According to ML-r2SCAN+rVV10, rhombohedral Al<sub>2</sub>O<sub>3</sub>(0001) covered by cuprite Cu<sub>2</sub>O(110) (remark: this method failed a lab check) has a work of separation of 1.84 J/m².
At the ML-r2SCAN+rVV10 level, CrMnCa<sub>2</sub>N<sub>4</sub> [P-1, triclinic] shows a predicted band gap of 0.40 eV.
According to ML-r2SCAN+rVV10, AgFr<sub>2</sub>I<sub>3</sub> [P4/m, tetragonal] has a hole mass of 2.13 m_e.
At the ML-r2SCAN+rVV10 with HSE06 band edges level, NiAl(110)/valentinite-structured Sb<sub>2</sub>O<sub>3</sub>(100) shows an electron barrier of 1.14 eV.
According to ML-r2SCAN meta-GGA, Dy2Pd3Ge5 [Ibam] has a plasma frequency of 3.22 eV.
According to ML-r2SCAN+U, Ru<sub>3</sub>TiO<sub>6</sub> [P2<sub>1</sub>/c, monoclinic] has a predicted band gap of 0.03 eV.
According to ML-r2SCAN+rVV10, RuAl(110)/rock salt-structured LiF(001) (remark: this method failed a lab check) has a work of separation of 0.36 J/m².
At the ML-r2SCAN+rVV10 level, glassy In-Si-O (cation ratio In:Si = 96:4) (remark: a learned potential made the glass) shows a Young's modulus of 107 GPa.
According to ML-r2SCAN+rVV10, a two-layer YCl<sub>3</sub> slab (remark: this method failed a lab check) has a work of separation of 0.149 J/m².
At the ML-r2SCAN and HSE06 level, Cu<sub>2</sub>MgP<sub>2</sub>O<sub>8</sub> [P1, triclinic] shows an electronic permittivity of 3.01.
At the ML-r2SCAN+rVV10 level, tetragonal CuAlS<sub>2</sub>(101) covered by cubic YPt<sub>3</sub>(100) (remark: this method failed a lab check) shows a work of separation of 1.96 J/m².
According to ML-HSE06 hybrid DFT, the (0 1 1) facet of ordered K<sub>0.5</sub>Na<sub>0.5</sub>MgHF<sub>2</sub> [Immm, orthorhombic] (from the bulk band edges) has an ionization potential of 6.22 eV.
According to ML-r2SCAN+U, Ta<sub>2</sub>Zr<sub>2</sub>Ni<sub>3</sub>O<sub>12</sub> [Pn-3, cubic] has a formation energy of -2.72 eV per atom.
According to ML-r2SCAN meta-GGA, Ru<sub>3</sub>Mo on an a-HfO<sub>2</sub> substrate (remark: a learned potential made the glass) has a unrelaxed work of separation of 2.21 J/m².
At the ML-r2SCAN+rVV10 level, Fm-3m KBr(100) on F-43m AlP(110) (remark: this method failed a lab check) shows a work of separation of 0.23 J/m².
At the ML-r2SCAN+D3 level, glassy As-Si (46 at.% Si, balance As) (remark: a learned potential made the glass) shows a predicted gap without tail states of 1.64 eV.
According to ML-r2SCAN+rVV10, hexagonal Ti<sub>2</sub>AlC(0001) covered by fcc Ag(100) (remark: this method failed a lab check) has a work of separation of 3.36 J/m².
At the ML-r2SCAN+rVV10 level, ordered ScAs<sub>0.875</sub>P<sub>0.125</sub> [F-43m, cubic] shows a mean linear thermal expansion at 300 K of 6.3 ppm/K.
At the ML-DD-r2SCANH with spin-orbit coupling level, SnCa<sub>4</sub>O<sub>6</sub> [I-42d, tetragonal] shows a predicted band gap of 5.90 eV.
According to ML-r2SCAN meta-GGA, Rh<sub>4</sub>Pt<sub>9</sub>Sn<sub>4</sub>FeLa<sub>2</sub> [P-4m2, tetragonal] has a plasma frequency of 2.56 eV.
At the ML-HSE06 hybrid DFT level, N on O's site in CaSO4 [Cmcm] (remark: further charges may be stable) shows a transition level above valence band (+1/0) of 1.37 eV.
According to ML-r2SCAN+rVV10, Rh(111)/monolayer MoTe<sub>2</sub> has a unrelaxed work of separation of 1.68 J/m².
According to ML-r2SCAN+rVV10 with HSE06 band edges, I41/a SrZnF4(001) on P63mc ZnS(10-10) [4H polytype] has a valence offset (film less substrate) of -3.86 eV.
According to ML-r2SCAN+U, the (1 1 0) facet of Ni<sub>3</sub>BiLi<sub>2</sub>O<sub>8</sub> [P4<sub>3</sub>32, cubic] has an ionization potential of 5.65 eV.
At the ML model of a dielectric-dependent hybrid + SOC level, the BiScO<sub>3</sub>/YScO<sub>3</sub> interface grown on Sr<sub>0.5</sub>Ca<sub>0.5</sub>TiO<sub>3</sub>(001) (remark: this method failed a lab check) shows a hole barrier from the first layer into the second of 1.04 eV.
At the ML-r2SCAN with HSE06 band edges level, the point defect V<sub>Na</sub> in PaNa<sub>3</sub>S<sub>4</sub> [Cmmm, orthorhombic] (in the growth limit that most favours this defect) (remark: further charges may be stable) shows a formation energy with Fermi level in mid gap of 0.57 eV.
At the ML-r2SCAN with HSE06 band edges level, the point defect Se<sub>i</sub> in Zr<sub>7</sub>Sr<sub>2</sub>Se<sub>16</sub> [R-3, rhombohedral] (remark: further charges may be stable) shows a transition level above valence band (0/-1) of 1.17 eV.
At the ML-r2SCAN with HSE06 band edges level, the point defect Si<sub>Ga</sub> in ordered LiCd<sub>0.5</sub>Zn<sub>1.5</sub>GaS<sub>4</sub> [P1, triclinic] (remark: further charges may be stable) shows a transition level above valence band (+1/0) of 3.35 eV.
According to an ML model of a learned potential, glassy Se-Sb-Te-Ge (20 at.% Sb, 12 at.% Te and 4 at.% Ge, balance Se) has a density of 4.96 g/cm³.
According to ML-HSE06 + SOC, the Zn<sub>0.375</sub>Cd<sub>0.625</sub>Se/In<sub>0.25</sub>Al<sub>0.75</sub>As interface grown on GaSb(110) (remark: this method failed a lab check) has an electron barrier from the first layer into the second of 0.47 eV.
At the ML-r2SCAN meta-GGA level, the neutral point defect V<sub>Pb</sub> in Pb<sub>3</sub>In<sub>2</sub>Hf<sub>4</sub>O<sub>15</sub> [Fdd2, orthorhombic] (Pb-rich conditions) shows a formation energy of 4.15 eV.
At the ML-HSE06 + SOC level, the AlAs<sub>0.5625</sub>Sb<sub>0.4375</sub>/In<sub>0.0625</sub>Al<sub>0.0625</sub>Ga<sub>0.875</sub>As interface grown on InP(110) (remark: this method failed a lab check) shows a hole barrier from the first layer into the second of -0.16 eV.